* amorphous La₀.₆₉Y₀.₁₉Ba₀.₁₂O₁.₄₄: ML-r2SCAN with HSE06's shift (remark: a learned potential made the glass; this method failed a lab check) refractive index at 633 nm 2.038
* amorphous Sn88In5Ga4Zn3 oxide: ML-r2SCAN with HSE06's shift (remark: a learned potential made the glass; this method failed a lab check) refractive index at 633 nm 2.085
* amorphous Zn₀.₇₂Ga₀.₂₅P₀.₀₃O₁.₁₇: ML-r2SCAN with HSE06's shift (remark: a learned potential made the glass; this method failed a lab check) refractive index at 633 nm 1.962
* amorphous Hf₀.₃₉Si₀.₂₆La₀.₂₃Al₀.₁₂O₁.₈₂: ML-r2SCAN with HSE06's shift (remark: a learned potential made the glass; this method failed a lab check) refractive index at 633 nm 1.883
* amorphous silicon magnesium oxynitride (Mg/(Si+Mg) = 0.03, N/(N+O) = 0.59): ML-r2SCAN with HSE06's shift (remark: a learned potential made the glass; this method failed a lab check) refractive index at 633 nm 1.826
* amorphous zirconium aluminum oxynitride (Al/(Zr+Al) = 0.21, N/(N+O) = 0.36): ML-r2SCAN with HSE06's shift (remark: a learned potential made the glass; this method failed a lab check) refractive index at 633 nm 2.397
* amorphous Si₀.₄₈K₀.₃₆Y₀.₁₆O₁.₃₈: ML-r2SCAN with HSE06's shift (remark: a learned potential made the glass; this method failed a lab check) refractive index at 633 nm 1.575
* amorphous lanthanum boron calcium oxynitride (B/(La+B+Ca) = 0.33, Ca/(La+B+Ca) = 0.13, N/(N+O) = 0.33): ML-r2SCAN with HSE06's shift (remark: a learned potential made the glass; this method failed a lab check) refractive index at 633 nm 2.113
* amorphous Ta₀.₇₃Si₀.₁₅Ge₀.₁₂O₂.₃₆: ML-r2SCAN with HSE06's shift (remark: a learned potential made the glass; this method failed a lab check) refractive index at 633 nm 1.955
* amorphous Ge51Al34Hf15 oxide: ML-r2SCAN with HSE06's shift (remark: a learned potential made the glass; this method failed a lab check) refractive index at 633 nm 1.774
* amorphous Al₀.₇₄K₀.₂₆O₁.₂₄: ML-r2SCAN with HSE06's shift (remark: a learned potential made the glass; this method failed a lab check) refractive index at 633 nm 1.575
* amorphous W₀.₈₄Zn₀.₁₆O₂.₆₈: ML-r2SCAN with HSE06's shift (remark: a learned potential made the glass; this method failed a lab check) refractive index at 633 nm 1.900
* amorphous zirconium lanthanum oxynitride (La/(Zr+La) = 0.18, N/(N+O) = 0.32): ML-r2SCAN with HSE06's shift (remark: a learned potential made the glass; this method failed a lab check) refractive index at 633 nm 2.421
* amorphous P₀.₅₉C₀.₁₃N₀.₂₈ (mass density 2.961 g cm⁻³): ML-r2SCAN with HSE06's shift (remark: a learned potential made the glass; this method failed a lab check) refractive index at 633 nm 2.86
* amorphous B59Sn41 oxynitride with 50% N: ML-r2SCAN with HSE06's shift (remark: a learned potential made the glass; this method failed a lab check) refractive index at 633 nm 2.088
* amorphous Nb₀.₄₄Ta₀.₃₅Hf₀.₂₁O₂.₄: ML-r2SCAN with HSE06's shift (remark: a learned potential made the glass; this method failed a lab check) refractive index at 633 nm 2.108